Surrogate-model predictions

crystal & functional & remark & ideal work of separation [J/m^2] \\
\hline
RuB2 (001) [Pmmn]/Ge (100) [Fd-3m] junction & estimated r²SCAN+rVV10 & this method failed a lab check: work of separation & 2.76 \\
I-42d AgGaTe2(101) on F-43m AlP(110) & estimated r²SCAN+rVV10 & - & 0.59 \\
Mg (10-10) [P6_3/mmc]/CuSbS2 (001) [Pnma] junction & estimated r²SCAN+rVV10 & this method failed a lab check: work of separation & 1.14 \\
PrB6 (111) [Pm-3m]/CsCl (110) [Pm-3m] junction & estimated r²SCAN+rVV10 & this method failed a lab check: work of separation & 0.36 \\
Ti5Te4 (110) [I4/m]/Pb (110) [Fm-3m] junction & estimated r²SCAN+rVV10 & - & 0.59 \\
V3S (101) [I-42m]/BaI2 (101) [Pnma] junction & estimated r²SCAN+rVV10 & this method failed a lab check: work of separation & 0.64 \\
CuAu3 (110) [Pm-3m]/ZrRh3 (110) [Pm-3m] junction & estimated r²SCAN+rVV10 & - & 4.2 \\
Bi2Te2Se (0001) [R-3m]/PbTi3O7 (100) [P2_1/m] junction & estimated r²SCAN+rVV10 & - & 0.28 \\
HfGeO4 (001) [I4_1/a]/Tl2PtCl6 (111) [Fm-3m] junction & estimated r²SCAN+rVV10 & - & 0.29 \\
Pm-3n Nb3Sn(100) on Cmcm ZrSi(111) & estimated r²SCAN+rVV10 & - & 3.09 \\
Ti3O (0001) [P-31c]/Pd5B2 (201) [C2/c] junction & estimated r²SCAN+rVV10 & - & 4.78 \\
ZnAl2O4 (110) [Fd-3m]/Cu3NbS4 (110) [P-43m] junction & estimated r²SCAN+rVV10 & - & 1.36 \\
BaMoO3 (111) [Pm-3m]/AlInP2 (100) [P-4m2] [zincblende (110)] junction & estimated r²SCAN+rVV10 & this method failed a lab check: work of separation & 1.86 \\
C2/m Ta2Te3(20-1) on R-3m Bi2Se3(0001) & estimated r²SCAN+rVV10 & this method failed a lab check: work of separation & 0.23 \\
NiB (110) [Cmcm]/RbErS2 (0001) [R-3m] junction & estimated r²SCAN+rVV10 & this method failed a lab check: work of separation & 0.44 \\
YIr2 (111) [Fd-3m]/ZrS2 (0001) [P-3m1] junction & estimated r²SCAN+rVV10 & this method failed a lab check: work of separation & 2.03 \\